In place of calculations or measurements, all entries below give a machine-learned model's estimate of what the named method would yield. Some random noise has been added.

Surrogate HSE puts the pair binding energy (neutral pair from neutral constituents, positive = bound) for interstitial Hf next to interstitial Nb in diamond cubic Si (Fd-3m) at about 1.5 eV.
Next is the Au–Li complex (Au_Ge–Liᵢ) in α-germanium, where surrogate HSE puts the binding energy (neutral pair from neutral constituents, energy cost of separating the pair) at 1.53 eV.
With the surrogate HSE functional, the cumulative binding energy for the vacancy-centred AlS2V cluster in diamond cubic silicon (remark: all defects neutral) works out to 6.81 eV.
Surrogate HSE incremental binding energy (separate cluster and interstitial minus the combined complex, all neutral) for fluorine at an interstitial site attached to a vacancy with four N on neighbouring lattice sites in diamond-cubic Ge (Fd-3m): 1.62 eV.
The surrogate HSE prediction for the association energy for neutral pair from neutral constituents (energy released on pairing) of a defect pair of a vanadium substitutional on silicon and an yttrium substitutional on germanium in zinc-blende Si₀.₅Ge₀.₅ (atomically ordered alloy) is 3.2 eV.
Estimated incremental binding energy (separate cluster and interstitial minus the combined complex, all neutral) for gold at an interstitial site bound to a complex of one vacancy and three Sn on adjoining lattice sites in silicon-I (surrogate HSE): 3.60 eV.
Estimated pairing energy (neutral pair from neutral constituents, energy cost of separating the pair) for the Mo_i–Zr_i complex in diamond cubic Si (surrogate HSE): 1.0 eV.
Going by surrogate HSE, the total binding energy (energy released on assembling the neutral cluster from isolated neutral defects) for the Bi3CV cluster in diamond cubic Si (Fd-3m, no. 227) should be about 6.2 eV.
